Estimates, from a fitted model

The ML-estimated Young modulus of Ta₀.₃₇V₀.₆₃C equals 519 GPa.